{"formula": "amorphous Al2O3 with a WMo metal gate, with 4.5 interfacial O atoms per nm²", "xc": "ML-r2SCAN", "remark": "a learned potential made the glass", "unrelaxed work of separation [J/m^2]": 2.12}
{"formula": "NaLiB2C2", "sg": "P-6m2", "xc": "ML-r2SCAN", "mean linear CTE at 300 K [ppm/K]": 8.9}
{"formula": "Pd3Sn2Se2", "sg": "P21/c", "xc": "ML-HSE06", "predicted Eg [eV]": 0.00}
{"formula": "cubic Zn3Zr", "sg": "Fm-3m, No. 225", "case": "(111) surface", "xc": "ML-r2SCAN+rVV10", "E_surf [J/m^2]": 1.66}
{"formula": "cubic K2Na2SeSO8", "sg": "Fd-3m, No. 227", "xc": "ML-r2SCAN", "shear modulus of elasticity [GPa]": 27.8}
{"formula": "monoclinic CsFe4HC13O13", "sg": "Cc, No. 9", "case": "O vacancy (V_{O}), in the growth limit that most favours this defect", "xc": "ML-r2SCAN with HSE06 band edges", "remark": "further charges may be stable", "midgap formation energy [eV]": 2.79}
{"formula": "monoclinic KNaCaSn", "sg": "P2_1, No. 4", "case": "(102) surface, from the bulk band edges", "xc": "ML-r2SCAN", "ionization potential [eV]": 2.49}
{"formula": "trigonal Cs2PtC2(10-10) on top of cubic BaO(100)", "xc": "ML-r2SCAN+rVV10", "remark": "this method failed a lab check", "interfacial work of separation [J/m^2]": 0.25}
{"formula": "hexagonal BeO(0001)B on top of trigonal BaMg2Sb2(0001)", "xc": "ML-r2SCAN+rVV10 with HSE06 band edges", "valence-band offset (BeO minus BaMg2Sb2) [eV]": -4.94}
{"formula": "orthorhombic PdIrP", "sg": "Pnma, No. 62", "case": "(210) surface", "xc": "ML-r2SCAN", "E_vac − EF [eV]": 5.08}
{"formula": "monoclinic SiFe2B2", "sg": "P2_1/m, No. 11", "case": "(10-2) surface", "xc": "ML-RPBE", "ΔE_H (RPBE) [eV]": -0.30}
{"formula": "amorphous Al2O3 with a crystalline Hf3Ta metal gate, with 2 interfacial O atoms per nm²", "xc": "ML-r2SCAN", "remark": "a learned potential made the glass; this method failed a lab check", "effective metal work function [eV]": 3.70}
{"formula": "monoclinic La4Ga2PN5", "sg": "C2/c, No. 15", "xc": "ML-HSE06", "predicted Eg [eV]": 1.79}
{"formula": "MoSi2(101) with a Cr(110) overlayer", "xc": "ML-r2SCAN+rVV10", "remark": "this method failed a lab check", "interfacial work of separation [J/m^2]": 4.22}
{"formula": "amorphous gallium indium zinc oxide (In/(Ga+In+Zn) = 0.32, Zn/(Ga+In+Zn) = 0.19)", "xc": "ML-r2SCAN+rVV10", "remark": "a learned potential made the glass", "energy of formation ΔEf [eV per atom]": -1.86}
{"formula": "Sr3NiBa3Ge2", "sg": "P-62m", "xc": "ML-r2SCAN", "shear modulus of elasticity [GPa]": 13.9}
{"formula": "orthorhombic LaEuSiNi2Po", "sg": "Cmm2, No. 35", "case": "(111) surface", "xc": "ML-r2SCAN", "E_surf [J/m^2]": 0.82}
{"formula": "rhombohedral lithium metavanadate (LiVO3)", "sg": "R3c, No. 161", "case": "Br incorporated on the O sublattice (Br_{O}), in the growth limit that most favours this defect", "xc": "ML-r2SCAN with HSE06 band edges", "remark": "further charges may be stable", "midgap formation energy [eV]": 1.78}
{"formula": "orthorhombic Tl2GaCl5", "sg": "Cmcm, No. 63", "xc": "ML-r2SCAN", "hole effective mass [m_e]": 1.51}
{"formula": "trigonal YO2", "sg": "P-3m1, No. 164", "xc": "ML-r2SCAN+rVV10", "predicted Eg [eV]": 3.44}
{"formula": "triclinic Mg4Al11Ge4PN20", "sg": "P1, No. 1", "xc": "ML-r2SCAN", "total (electronic + ionic) dielectric constant": 9.0}
{"formula": "B solute in Ir at 550 K", "xc": "ML-r2SCAN", "Gibbs free energy of grain boundary segregation [eV]": -1.68}
{"formula": "tetragonal Y3MgIn4Cu3Ni3", "sg": "P4/mmm, No. 123", "xc": "ML-r2SCAN", "predicted Eg [eV]": 0.00}
{"formula": "cubic magnesium monosulfide (MgS)", "sg": "Fm-3m, No. 225", "case": "(311) surface, from the bulk band edges", "xc": "ML-r2SCAN", "ionization potential [eV]": 5.82}
{"formula": "trigonal B5Mo4", "sg": "P-3m1, No. 164", "xc": "ML-r2SCAN", "K0 [GPa]": 317}
{"formula": "interface of β-Al1.25In0.25Ga0.5O3 with β-Al0.75In0.25GaO3, (010) orientation, at the in-plane lattice constant of β-In0.5Ga1.5O3", "xc": "an ML model of a dielectric-dependent hybrid + SOC", "remark": "this method failed a lab check", "valence-band offset (β-Al1.25In0.25Ga0.5O3 minus β-Al0.75In0.25GaO3) [eV]": -0.15}
{"formula": "AlSb3Te6", "sg": "R3m", "case": "(10-11) surface", "xc": "ML-r2SCAN+rVV10", "E_surf [J/m^2]": 0.34}
{"formula": "triclinic Hf3SnO8", "sg": "P1, No. 1", "xc": "ML-r2SCAN", "me* [m_e]": 0.99}
{"formula": "hexagonal Mg2W3N5", "sg": "P-6m2, No. 187", "xc": "ML-r2SCAN", "formation enthalpy [eV per atom]": -0.90}
{"formula": "amorphous Ge0.45As0.22Se0.18Te0.15", "xc": "ML-r2SCAN+rVV10", "remark": "a learned potential made the glass", "density [g/cm3]": 5.08}
{"formula": "MoSi2(110)–ML arsenene interface", "xc": "ML-r2SCAN+rVV10", "unrelaxed work of separation W_sep [J/m^2]": 1.36}
{"formula": "orthorhombic SrMnLi2F8", "sg": "Cmmm, No. 65", "xc": "ML-r2SCAN", "me* [m_e]": 8.9}